Surrogate-model predictions

Within ML-predicted HSE06, C on Ga's site next to Te on P's site in zinc-blende GaP in F-43m (remark: shallow levels aren't counted) is found to have a ε(+2/+1) above the valence band maximum of 0.92 eV.